A machine-learned model estimated all of the following values to approximate the stated functional; they are not calculations or measurements. Some random noise has been added.

Estimated pair binding energy for neutral pair from neutral constituents (> 0 is attractive) for a Pd interstitial next to a substitutional Nb dopant (Pd_{i}–Nb_{Ge}) in α-Ge (ML-HSE06): about 0.8 eV.
Question: For the (W_{i} + V_{Te}) complex in zinc blende cadmium(II) telluride, what is the binding energy (positive = bound) for neutral pair from neutral constituents in ML-HSE06? Answer: 1.9 eV.
We consider Bi on Si's site next to interstitial Nb in diamond cubic Si (Fd-3m), for which the ML-HSE06 pair binding energy for neutral defects (energy cost of separating the pair) is 0.3 eV.
With ML-HSE06, the binding energy (positive if they attract) (between neutral defects) for H on Si's site next to Te on Si's site in diamond cubic Si (Fd-3m) is 3.2 eV.
In the case of interstitial Li at the junction of YZn and silicon(110) (remark: an idealized interface), the interface segregation energy (referenced to the dopant inside the semiconductor, negative if the best interface site attracts it) from ML-r2SCAN is -0.6 eV.
[ML-HSE06] The E_bind (> 0 is attractive) for neutral pair from neutral constituents for As on O's site next to interstitial Au in α-quartz SiO2 (P3221) is about 1.5 eV.
In the case of Pd at an interstitial site at the junction of Pt2Ge and germanium(001) (remark: an idealized interface), the segregation energy from ML-r2SCAN is about -1.20 eV.
Next is a nearest-neighbor Se_Ge–Zn_Ge pair in diamond-cubic germanium (Fd-3m, No. 227), where ML-HSE06 puts the binding energy (positive if they attract) (between neutral defects) at 1.67 eV.
Estimated binding energy Eb for neutral pair from neutral constituents (positive if bound) for a Hf_i-Cu_Ge pair in germanium (ML-HSE06): 2.4 eV.
Note that the ML-r²SCAN+rVV10 relaxed separation work (lower of the values for leaving the impurity on the film or on the substrate) for titanium(0001) on Sr-ended strontium hafnate (010) (orthorhombic perovskite type) with 0.61 ML of B where the two meet (remark: this method failed a lab check: a work of adhesion's change between two substrates) is 1.7 J/m^2.
For the interstitial trapping energy of interstitial vanadium held at a complex of one vacancy and four Al on adjoining lattice sites in silicon (Si) (remark: all defects neutral), ML-HSE06 yields about 2.4 eV.
